Estimated by a model fitted to DFT

Within ML-r2SCAN+rVV10, NiGe(001) on ScRh3(100) is found to have a work of separation (WoS) of 3.88 J/m².

Cu2CdSiTe4(001) on BeO2H2(011) was studied in ML-r2SCAN+rVV10, where its work of separation (WoS) equals 0.35 J/m².

Within ML-r2SCAN+rVV10, the Ta(110)/rutile-structured MgF2(100) interface (remark: this method failed a lab check: a work of adhesion's change between two substrates) is found to have an interfacial cleavage energy of 0.72 J/m².

the Sr(001)/SiO2(110) (rutile type) interface was studied in ML-r2SCAN+rVV10 (remark: this method failed a lab check: a work of adhesion's change between two substrates), where its interfacial cleavage energy equals 1.33 J/m².